Estimated by a model fitted to DFT

Fddd InOF(101) on P4/nmm PrOCl(001) | ML-r²SCAN+rVV10 | work of separation (WoS): 0.6 J m-2
R-3m Y₂C(10-14) on P4₂/nmc HfO₂(001) | ML-r²SCAN+rVV10 (remark: this method failed a lab check: work of separation) | work of separation (WoS): 2 J m-2
P-62m Pt₂Ge(10-10) on P6₄22 TaSi₂(10-10) | ML-r²SCAN+rVV10 | work of separation (WoS): 3.8 J m-2
I4/mmm WSi₂(110) on P4/mmm K₂PtCl₄(100) | ML-r²SCAN+rVV10 (remark: this method failed a lab check: work of separation) | work of separation (WoS): 0.5 J m-2
Pm-3m YZn(110) on R-3m HgIn(01-12) | ML-r²SCAN+rVV10 | work of separation (WoS): 2 J m-2
Cmcm ZrGe₂(010) on I4/m Nb₅Te₄(110) | ML-r²SCAN+rVV10 | work of separation (WoS): 1.5 J m-2
Ce(001) on MoSi-ended Mo3Si(001) (A15 structure) | ML-r²SCAN+rVV10 (remark: this method has passed no lab check, and failed one on pairs that react) | interfacial cleavage energy: 3.1 J m-2
Fm-3m TiN(100) on I2₁3 Hg₃S₂Cl₂(100) | ML-r²SCAN+rVV10 (remark: this method failed a lab check: work of separation) | work of separation (WoS): 1.3 J m-2
Pm-3m MgAg(110) on P63/mmc BaAgSb(10-12) | ML-r²SCAN+rVV10 (remark: this method failed a lab check: work of separation) | work of separation (WoS): 1.2 J m-2
Pm-3n Mo₃Ga(100) on P2₁3 FeSi(100) | ML-r²SCAN+rVV10 (remark: this method failed a lab check: work of separation) | work of separation (WoS): 4.3 J m-2
P6₃/mmc Be(0001) on I4₁md TaP(001) | ML-r²SCAN+rVV10 | work of separation (WoS): 4.4 J m-2
R-3m TlSbTe2(10-14) on P63/mmc BaAgP(10-10) | ML-r²SCAN+rVV10 | work of separation (WoS): 0.9 J m-2
C2/c SrAl₄O₇(100) on I-4 InPS₄(100) | ML-r²SCAN+rVV10 | work of separation (WoS): 0.7 J m-2
Cmcm HfSi₂(001) on Im-3m Na(110) | ML-r²SCAN+rVV10 | work of separation (WoS): 1 J m-2
Pm-3m FeCo(110) on P63/mmc Ru(10-11) | ML-r²SCAN+rVV10 | work of separation (WoS): 5 J m-2
Pna2₁ CdP₂(100) on Fddd BaAu₂P₄(001) | ML-r²SCAN+rVV10 | work of separation (WoS): 1 J m-2
Fm-3m Cu(111) on Pm-3m TbZn(100) | ML-r²SCAN+rVV10 | work of separation (WoS): 3 J m-2
P63/mmc PdTe(10-10) on F-43m SiC(100) | ML-r²SCAN+rVV10 (remark: this method failed a lab check: work of separation) | work of separation (WoS): 3 J m-2
P6₃/mmc Dy(0001) on P4₂/mnm RuO₂(101) | ML-r²SCAN+rVV10 | work of separation (WoS): 6 J m-2
R-3m HgIn(10-14) on I4₁md TaP(101) | ML-r²SCAN+rVV10 | work of separation (WoS): 1.9 J m-2
Fm-3m YH₂(111) on F-43m ZnS(111)B | ML-r²SCAN+rVV10 (remark: this method failed a lab check: work of separation) | work of separation (WoS): 1.5 J m-2
Al(111) on a tetragonal zirconia-type ZrO₂(001) substrate | ML-r²SCAN+rVV10 (remark: this method failed a lab check: a work of adhesion's change between two substrates) | interfacial cleavage energy: 1.3 J m-2
Sn(100) on a VN(110) substrate | ML-r²SCAN+rVV10 (remark: this method has passed no lab check, and failed one on pairs that react) | interfacial cleavage energy: 1.7 J m-2
I4/mmm Y2BiO2(001) on P-3m1 NiTe2(0001) | ML-r²SCAN+rVV10 | work of separation (WoS): 2.1 J m-2
R-3 CaPtF6(01-12) on Immm CsS(011) | ML-r²SCAN+rVV10 | work of separation (WoS): 0.7 J m-2
F-43m ZnTe(110) on F-43m BeSe(110) | ML-r²SCAN+rVV10 | work of separation (WoS): 0.2 J m-2
F-43m ZnSe(110) on I4mm Pb₂ZrTiO₆(100) [perovskite (110)] | ML-r²SCAN+rVV10 | work of separation (WoS): 1 J m-2
Ba(110) on a MoB₂(01−12) substrate | ML-r²SCAN+rVV10 (remark: this method has passed no lab check, and failed one on pairs that react) | interfacial cleavage energy: 2.2 J m-2
Fd-3m ZnGa2O4(100) on I-43m Li3NbO4(100) | ML-r²SCAN+rVV10 | work of separation (WoS): 1.1 J m-2
R-3m GaGeTe(0001) on P4/nmm AgLaOS(001) | ML-r²SCAN+rVV10 | work of separation (WoS): 0.6 J m-2
Im-3m Nb(100) on P4/mmm TiAl(110) | ML-r²SCAN+rVV10 | work of separation (WoS): 3.6 J m-2
Fd-3m LiGa(110) on Cmcm HfSi₂(010) | ML-r²SCAN+rVV10 | work of separation (WoS): 2.3 J m-2